{"formula": "La₃AuCu₂Ga₃", "sg": "P6̄2m, no. 189", "xc": "ML-r²SCAN", "Drude plasma frequency [eV]": 2.82}
{"formula": "Ca₂OF₂", "sg": "P4₂/nmc, no. 137", "xc": "ML-r²SCAN", "effective mass of holes [m0]": 3.8}
{"formula": "interface between Os₃Ir and amorphous HfO₂, interfacial oxygen 2 nm⁻²", "xc": "ML-r²SCAN", "remark": "a learned potential made the glass", "W_sep (unrelaxed) [J m⁻²]": 2.13}
{"formula": "SrTiO3/PbZr0.75Sn0.25O3 on PrScO3(001)", "xc": "an ML model of a dielectric-dependent hybrid + SOC", "remark": "this method failed a lab check", "CBO (PbZr₀.₇₅Sn₀.₂₅O₃ relative to SrTiO₃) [eV]": 0.35}
{"formula": "RbAuF₆", "sg": "R3̄, no. 148", "xc": "ML-r²SCAN", "high-frequency relative permittivity": 2.49}
{"formula": "barium tetratitanate", "sg": "Pmmn, no. 59", "case": "substitutional Al on the Ti site, under the most favorable growth conditions for the defect", "xc": "ML-r2SCAN with HSE06 band edges", "remark": "further charges may be stable", "defect formation energy at mid-gap [eV]": 0.45}
{"formula": "PdN", "sg": "P63/mmc", "xc": "ML-r²SCAN", "formation enthalpy [eV/atom]": 0.26}
{"formula": "Sr₃Ga₃PaSi₂O₁₄", "sg": "P321, no. 150", "xc": "ML-HSE", "remark": "without LO-TO splitting", "highest optical phonon frequency at Γ [cm⁻¹]": 998}